compound	symmetry	theory	formation energy per atom [eV atom⁻¹]
Al2AgPd	P4/mmm	ML-DFT-r2SCAN	-0.44
Ge2Tc5	Imma	ML-r2SCAN+rVV10	-0.03